Estimates, from a fitted model

For each compound: ML-estimated bulk modulus [GPa]; ML-estimated hardness [HV]; ML-estimated enthalpy of formation [eV atom⁻¹]; ML-estimated fusion temperature [K]
TiSrPt2: 93, 403, -0.82, 1729
BaMg6Sn3Se13: 34.5, 239, -1.10, 1238
Al(RuO)2: 233, 1035, -1.47, 1787
OSi: 39.4, 1049, -2.12, 1144
Ag3SeF5: 38.3, 120, -1.27, 655
cubic Mg0.41Fe0.59O (space group Fm-3m): 153, 644, -2.14, 1891
F (fluorine): 4.01, 53, -0.22, 78.0
Ti2Si2Cu: 151, 1184, -0.66, 1930
MgSnO3 (magnesium metastannate): 163, 817, -2.44, 2241
Ag3B6BrO10 (space group P212121): 89, 636, -2.04, 1084
Li2CuO3: 78, 417, -1.42, 1046
BMnSe3: 43.7, 258, -0.52, 1096
Pd7Te3: 123, 265, -0.35, 1199
cubic CsTaSeO6 (space group Fd-3m): 68, 511, -2.03, 1380
Mn2C: 177, 1237, -0.11, 1650
C1.201Ca1.8Co0.002Mg0.987O6Sc0.01: 98, 507, -2.71, 1605
Ti3Mn3SiGe5: 132, 741, -0.48, 1478
Yb2Co4Os2O13: 160, 891, -1.84, 1537
CCr2: 242, 1565, -0.16, 1942
O0.3S0.7: 8.9, 139, -0.48, 348
GeNb2O7: 120, 864, -2.55, 1548
GdO0.913Bi1.6Sb0.4: 58, 245, -1.59, 1316
CrAlNi: 147, 467, -0.32, 1516
hexagonal ZrMg2 (space group P63/mmc): 61, 293, -0.08, 1224
Co1.02Ta2.4Sb0.6S6: 79, 541, -0.98, 1464
NdEu4Zn2P5: 60, 399, -1.28, 1693
Al0.94Ga0.06As (space group F-43m): 74, 598, -0.58, 1776
Sr2AsH16C14O4: 16.1, 228, -0.38, 543
Ir0.4Pt0.6: 307, 151, 0.06, 2113
ZrTiSnC: 149, 421, -0.83, 2193
Hg0.95Fe0.05Se: 52, 51, -0.23, 929
PrMn3Ge3: 91, 531, -0.47, 1414